Rough figures, taken from calculations and perturbed at random

We ran approximate HSE06 on Si on N's site next to interstitial O in beta-Si3N4 (P63/m) (remark: Si_N–O_i can rearrange into a lower defect; the host may rearrange around O_i(-2)) and found that its association energy (energy cost of separating the pair) for Si(N)• + O(i)′′ -> (Si(N)–O(i))′ is 3.11 eV.
We ran approximate HSE06 on Sn on a lattice site complexed with interstitial Li in diamond-cubic Ge (Fd-3m) and found that its association energy (energy cost of separating the pair) for Fermi level at the conduction band minimum is 0.01 eV.
We ran approximate HSE06 on a Ga substitutional on Zn complexed with a N substitutional on O in wurtzite ZnO and found that its (0/+) CTL above the VBM is 0.46 eV.
When a N substitutional on O complexed with interstitial H in rhombohedral perovskite LaAlO3 is calculated with approximate HSE06, the association energy (energy cost of separating the pair) for N(O)•••• + H(i)• -> (N(O)–H(i))••••• is -0.57 eV.